Crystal, Space group, Functional, Remark, Estimated bandgap [eV]
LuSe3SBr, "P-1, No. 2", ML-HSE06, -, 1.93
MgAgSb, P63/mmc, ML-HSE06, -, 0.00
PrZrSbO6, "P2_12_12_1, No. 19", ML-HSE06, 4f levels left out, 5.24
PbZrTiSnO6, R3m, ML-GW (G0W0@r2SCAN), -, 3.61
KYPd6O8, "Pm-3, No. 200", ML-HSE06 with spin-orbit coupling, -, 0.21
KTlMnO4, Cmcm, ML-HSE06, -, 2.35
Bi4O4SCl2, "I4/mmm, No. 139", ML-HSE06, -, 1.63
C30H36Br2N2O4, "C2/m, No. 12", ML-HSE06, -, 4.37